Formula  Space group  Theory  Birefringence at 589 nm
P₁₂H₅Br₅  No. 2  ML-r2SCAN+rVV10 shifted to the HSE06 gap  0.175
Cs₄TeO₃  No. 6  ML-r2SCAN+rVV10 shifted to the HSE06 gap  0.149
Mn₂Zn₂SbAsO₁₂  No. 102  ML-r2SCAN+U shifted to the HSE06 gap  0.219
Ag₂HfGeSe₄  No. 31  ML-r2SCAN+rVV10 shifted to the HSE06 gap  0.80
CaSeO₃  No. 62  ML-r2SCAN shifted to the HSE06 gap  0.121
Ba₃Ca₃Sb₂N₂  No. 194  ML-r2SCAN+rVV10 shifted to the HSE06 gap  0.134
GaSiSe₃  No. 12  ML-r2SCAN+rVV10 shifted to the HSE06 gap  0.29
C14H7KO8  P-1  ML-r2SCAN+rVV10 shifted to the HSE06 gap  0.63
C20H12FeN8Pt  P-1  ML-r2SCAN+rVV10 shifted to the HSE06 gap  0.44
B2CoMnO6  P21/c  ML-r2SCAN+U shifted to the HSE06 gap  0.191
CH₃OSCl  No. 14  ML-r2SCAN shifted to the HSE06 gap  0.43
Mg(NH₂)₂  No. 14  ML-r2SCAN shifted to the HSE06 gap  0.031